Estimates, from a fitted model

# ML-estimated Debye temperature θ_D [K]; ML-estimated coefficient of thermal conductivity [W/mK]; ML-estimated formation enthalpy [eV/atom]; ML-estimated volume per atom V₀ [Å^3]
NbSeBr | 202, 5.4, -1.13, 23
Co3Be | 467, 52, -0.13, 10.1
LaIrPt3 | 234, 16.2, -0.70, 18.1
NbPbSe2 | 162, 6.3, -0.82, 24
I4/mcm Mo5P0.94B2.06 | 499, 25.0, -0.43, 12.2
Pnma Li3ErS3 | 376, 2.46, -1.84, 18.3
LaPd2N0.8Si1.2 | 323, 20.6, -0.97, 16.4
ErFe0.8832Pd0.0768Sb | 263, 2.28, -0.70, 21
LuMgC2 | 428, 20.2, -0.28, 13.0
Tm4CrB4C4 | 479, 10.8, -0.63, 12.1
Al2Rh | 467, 43.8, -0.82, 14.7
P4Co | 628, 19.3, -0.41, 14.6
YMgSn | 292, 13.9, -0.65, 25
orthorhombic Ta3Pd (Pmmn, orthorhombic) | 266, 10.9, -0.20, 17.2
Sm3SnO | 244, 5.9, -1.73, 24
BiBr0.99Ir0.01 | 105, 0.72, -0.52, 34